Estimated by a model fitted to DFT

{"compound": "Pt2Si (112) (I4/mmm) on an AuSn (10-11) (P6_3/mmc) substrate", "method": "ML-estimated r²SCAN+rVV10", "interfacial work of separation [J/m²]": 2}
{"compound": "TiC (100) (Fm-3m) on a Zr3AlN (021) (Cmcm) substrate", "method": "ML-estimated r²SCAN+rVV10", "interfacial work of separation [J/m²]": 3.4}
{"compound": "Pbca ZnAs(010) on Pm-3m SrTiO3(110)", "method": "ML-estimated r²SCAN+rVV10", "interfacial work of separation [J/m²]": 0.7}
{"compound": "LiPb (11-20) (R-3m) on a ZrSi2 (021) (Cmcm) substrate", "method": "ML-estimated r²SCAN+rVV10", "interfacial work of separation [J/m²]": 1.2}
{"compound": "FePt (001) (P4/mmm) on a Sr2Nb5O9 (001) (P4/mmm) substrate", "method": "ML-estimated r²SCAN+rVV10", "interfacial work of separation [J/m²]": 2}
{"compound": "F-43m AlP(111)B on Pnma Cd2GeAs4(100)", "method": "ML-estimated r²SCAN+rVV10", "interfacial work of separation [J/m²]": 1}
{"compound": "Ce(111) on RuB2(210) (ruthenium diboride structure)", "method": "ML-estimated r²SCAN+rVV10", "remark": "this method has passed no lab check, and failed one on pairs that react", "interfacial work of separation [J/m²]": 3.7}
{"compound": "SrTiN2 (001) (P4/nmm) on an As2O5 (100) (P2_12_12_1) substrate", "method": "ML-estimated r²SCAN+rVV10", "interfacial work of separation [J/m²]": 2.1}
{"compound": "Pm-3m Ni3Si(110) on P63/mcm Zr5Si3(10-10)", "method": "ML-estimated r²SCAN+rVV10", "interfacial work of separation [J/m²]": 4.6}
{"compound": "Er (10-10) (P6_3/mmc) on an YCu5 (0001) (P6/mmm) substrate", "method": "ML-estimated r²SCAN+rVV10", "interfacial work of separation [J/m²]": 3.1}
{"compound": "I4/mcm TiSb2(112) on R-3m Ca2Pt3O8(0001)", "method": "ML-estimated r²SCAN+rVV10", "remark": "this method failed a lab check: work of separation", "interfacial work of separation [J/m²]": 2.1}
{"compound": "P4/mmm TiAl(110) on Pnnm CuSe2(101)", "method": "ML-estimated r²SCAN+rVV10", "interfacial work of separation [J/m²]": 2.8}
{"compound": "Nb4AlC3 (0001) (P6_3/mmc) on a BiInO3 (100) (Pna2_1) substrate", "method": "ML-estimated r²SCAN+rVV10", "remark": "this method failed a lab check: work of separation", "interfacial work of separation [J/m²]": 3.3}
{"compound": "Ba3SnO (110) (Pm-3m) on a Lu (0001) (P6_3/mmc) substrate", "method": "ML-estimated r²SCAN+rVV10", "interfacial work of separation [J/m²]": 1.1}
{"compound": "Cu (111) (Fm-3m) on a BiTaO4 (110) (Pnna) substrate", "method": "ML-estimated r²SCAN+rVV10", "remark": "this method failed a lab check: work of separation", "interfacial work of separation [J/m²]": 1.2}
{"compound": "ZrB2 (10-11) (P6/mmm) on a Fe3Al (110) (Fm-3m) substrate", "method": "ML-estimated r²SCAN+rVV10", "interfacial work of separation [J/m²]": 3.9}
{"compound": "Pnma Nb2C(011) on R-3m PdCoO2(01-12)", "method": "ML-estimated r²SCAN+rVV10", "interfacial work of separation [J/m²]": 2.8}
{"compound": "Bi2O3 (010) (bismite structure)/Zn (0001) interface", "method": "ML-estimated r²SCAN+rVV10", "remark": "this method failed a lab check: a work of adhesion's change between two substrates", "interfacial work of separation [J/m²]": 0.5}
{"compound": "Mo(110) on ReB2(11−20) (rhenium diboride structure)", "method": "ML-estimated r²SCAN+rVV10", "remark": "this method has passed no lab check, and failed one on pairs that react", "interfacial work of separation [J/m²]": 5.6}
{"compound": "Rh (111) (Fm-3m) on a Zn2PN3 (100) (Cmc2_1) substrate", "method": "ML-estimated r²SCAN+rVV10", "remark": "this method failed a lab check: work of separation", "interfacial work of separation [J/m²]": 2}
{"compound": "Ta (100) (Im-3m) on a TbMg (111) (Pm-3m) substrate", "method": "ML-estimated r²SCAN+rVV10", "interfacial work of separation [J/m²]": 2.6}
{"compound": "NiGe (111) (MnP structure)/Re (0001) interface", "method": "ML-estimated r²SCAN+rVV10", "remark": "this method has passed no lab check, and failed one on pairs that react", "interfacial work of separation [J/m²]": 3.9}
{"compound": "Zr (10-10) (P6_3/mmc) on a ZrGe2 (010) (Cmcm) substrate", "method": "ML-estimated r²SCAN+rVV10", "interfacial work of separation [J/m²]": 4}
{"compound": "CaSnO3 (100) (Pnma) on a Sr2Nb2O7 (010) (Cmc2_1) substrate", "method": "ML-estimated r²SCAN+rVV10", "interfacial work of separation [J/m²]": 1.2}
{"compound": "Fm-3m Al(110) on P-421m AgYTe2(100)", "method": "ML-estimated r²SCAN+rVV10", "remark": "this method failed a lab check: work of separation", "interfacial work of separation [J/m²]": 0.9}
{"compound": "Ca2Pt3O8 (0001) (R-3m) on an InSe (0001) (P-6m2) substrate", "method": "ML-estimated r²SCAN+rVV10", "interfacial work of separation [J/m²]": 0.4}
{"compound": "C (0001) (P6_3/mmc) on a TaSb2 (10-1) (C2/m) substrate", "method": "ML-estimated r²SCAN+rVV10", "interfacial work of separation [J/m²]": 0.3}
{"compound": "CoSi2 (111) (Fm-3m) on a Zr2InN (10-10) (P6_3/mmc) substrate", "method": "ML-estimated r²SCAN+rVV10", "interfacial work of separation [J/m²]": 2.1}
{"compound": "Rh (100) (Fm-3m) on a ZrMo2 (111) (Fd-3m) substrate", "method": "ML-estimated r²SCAN+rVV10", "interfacial work of separation [J/m²]": 6}
{"compound": "Li2Se (111) (Fm-3m) on a ZrO2 (100) (P4_2/nmc) substrate", "method": "ML-estimated r²SCAN+rVV10", "interfacial work of separation [J/m²]": 1.2}
{"compound": "Fm-3m Cu(111) on R-3c LaAlO3(01-12)", "method": "ML-estimated r²SCAN+rVV10", "remark": "this method failed a lab check: work of separation", "interfacial work of separation [J/m²]": 1.1}
{"compound": "P63/mmc Tm(10-10) on R-3m NaN3(01-12)", "method": "ML-estimated r²SCAN+rVV10", "remark": "this method failed a lab check: work of separation", "interfacial work of separation [J/m²]": 1.3}